Surrogate-model predictions

ML-estimated r2SCAN+rVV10 predicts that a film of R3̄c AlF₃(0001) on Pnma PbBr₂(001) has a work of separation of 0.33 J m⁻².

ML-estimated r2SCAN+rVV10 predicts that P-3m1 SrMg2As2(0001) on P-3c1 Mg4Nb2O9(0001) has a work of separation of 1.12 J m⁻².

ML-estimated r2SCAN+rVV10 gives a film of P4̄3m Cu₃VS₄(110) on Pnma NdRhO₃(100) a work of separation of 1.39 J m⁻².

ML-estimated r2SCAN+rVV10 gives a film of Pm3̄m LaZn(110) on Immm Ti₃B₄(001) a work of separation of 2.52 J m⁻².

ML-estimated r2SCAN+rVV10 predicts that Im-3m Na(110) on P6/mmm SrPd5(10-10) has a work of separation of 2.15 J m⁻².

ML-estimated r2SCAN+rVV10 predicts that a film of I4/mmm WSi₂(001) on I4̄2m Cu₂CdSnTe₄(001) (remark: this method failed a lab check: work of separation) has a work of separation of 1.23 J m⁻².

ML-estimated r2SCAN+rVV10 predicts that a film of Im3̄m V(100) on R3̄m RbErS₂(101̄4) (remark: this method failed a lab check: work of separation) has a work of separation of 1.3 J m⁻².

ML-estimated r2SCAN+rVV10 gives a film of R3m Ga₃PO₇(112̄0) on I4/mmm Ca₄As₂O(001) a work of separation of 2.5 J m⁻².

ML-estimated r2SCAN+rVV10 gives a film of Pnma ThSe₂(001) on I4/mmm Cs₂HgO₂(101) a work of separation of 1.34 J m⁻².

ML-estimated r2SCAN+rVV10 gives Fm-3m Ir(100) on I4/mcm Ir3Si(001) a work of separation of 6.25 J m⁻².

ML-estimated r2SCAN+rVV10 predicts that a film of Cmc2₁ HfGeTe₄(010) on Cmc2₁ ZrGeTe₄(010) has a work of separation of 0.35 J m⁻².

ML-estimated r2SCAN+rVV10 gives a film of R3̄m PdCoO₂(0001) on P2₁/m ZrTe₃(001) a work of separation of 2.47 J m⁻².